Estimated by a model fitted to DFT

α-Al2O3 in R-3c, Sn_Al-Te_O complex
functional: estimated HSE06
pair binding energy for a Fermi level at mid-gap: 0.5 eV

zinc-blende GaP, Ni on Ga's site next to W on Ga's site
functional: surrogate HSE06
binding energy (positive if they attract) (Ni_Ga(-1) + W_Ga(+2) → Ni_Ga–W_Ga(+1)): 0.61 eV

monoclinic Ga2O3, interstitial Li next to the F-on-O substitution
functional: ML-HSE06
binding energy (positive if they attract) (Fermi level at the host's own trapped hole's level): -0.39 eV

α-quartz GeO2, substitutional C on the O site and one Be atom in place of a host Ge atom on neighbouring sites
functional: ML-predicted HSE06
binding energy (positive if they attract) (Be_Ge(0) + C_O(+3) → Be_Ge–C_O(+3)): 6.16 eV

wurtzite BeO in P63mc, Fe atom occupying a Be site paired with an Y_Be substitution
functional: ML-predicted HSE06
equilibrium binding energy at mid-gap: 0.24 eV

sinoite (Si2N2O), extra C atom between lattice sites and H at an interstitial site on neighbouring sites
functional: estimated HSE06
complex binding energy with E_F at the valence band's top: -1.26 eV

bixbyite In2O3 in Ia-3, Cr interstitial with the N_i defect as its nearest neighbour
functional: ML-HSE06
stabilization energy of the pair in Cr_i(+1) + N_i(0) → Cr_i–N_i(+1): 1.73 eV

diamond, nearest-neighbor pair of O in place of one C atom and N substituting for C
functional: estimated HSE06
binding energy (positive if they attract) (Fermi level at the conduction band's bottom): 3.59 eV

β-Si3N4, Ge in place of one Si atom next to a Sn_Si substitution
functional: ML-estimated HSE06
binding energy of the -2 complex: 0.07 eV

α-quartz SiO2, complex of Re at a Si site and a Sc_Si substitution
functional: estimated HSE06
reaction energy gain for Re_Si(+2) + Sc_Si(-1) → Re_Si–Sc_Si(+1): 2.11 eV

GaSb-I, complex of In on the Ga sublattice and P substituting for Sb at nearest-neighbour separation
functional: surrogate HSE06
binding energy with pair and constituents neutral: 0.14 eV

hexagonal La2O3, N substituting for O next to N in place of one O atom
functional: ML-HSE06
binding energy of the complex formed via N_O(+2) + N_O(+4) → N_O–N_O(+6): 1.6 eV

zinc-blende ZnTe, W_Zn substitutional defect in the first coordination shell of the O interstitial
functional: ML-HSE06
binding energy for W_Zn(0) + O_i(0) → W_Zn–O_i(0): 0.31 eV

cubic BN, gallium on the boron site paired with an extra, interstitial carbon atom
functional: estimated HSE06
binding energy of the pair in charge state +2: 0.43 eV

fluorite CeO2, Sc_Ce substitution beside Ba in place of one Ce atom
functional: surrogate HSE06
neutral binding energy: 1.16 eV

anatase TiO2 in I41/amd, vacancy of O next to interstitial Be
functional: estimated HSE06
binding energy with pair and constituents neutral: -0.19 eV

bixbyite Y2O3, Si substituting for Y immediately neighbouring Ga at a site normally held by Y
functional: ML-predicted HSE06
fixed-charge binding energy (q = -2): 0.73 eV

4H-SiC in P63mc, Ti on C's site next to interstitial C
functional: ML-HSE06
association energy for Ti_C(0) + C_i(+2) → Ti_C–C_i(+2): 1.71 eV

2H-MoS2 in P63/mmc, Sb atom occupying a Mo site beside a N atom occupying a S site
functional: estimated HSE06
binding energy (positive if they attract) (Fermi level at the valence band's top): 0.38 eV

zinc-blende InP in F-43m, S_P-Zr_In pair
functional: ML-estimated HSE06
E_B (neutral): -0.3 eV

CaF2 in Fm-3m, C_F-In_Ca complex
functional: ML-estimated HSE06
binding energy for C_F(+1) + In_Ca(+1) → C_F–In_Ca(+2): 0.64 eV

ZnO, pair made of an interstitial hydrogen atom and an interstitial vanadium atom
functional: surrogate HSE
binding energy (positive if they attract) (Fermi level at mid-gap): -0.79 eV

monoclinic HfO2, nearest-neighbour pair of a single Sr atom replacing Hf and interstitial K
functional: surrogate HSE06
neutral binding energy: 4.76 eV

SiGe, ordered as zinc blende (the real alloy is random), Sn on Si's site next to interstitial H
functional: surrogate HSE06
binding energy (positive if they attract) (between neutral defects): 0.18 eV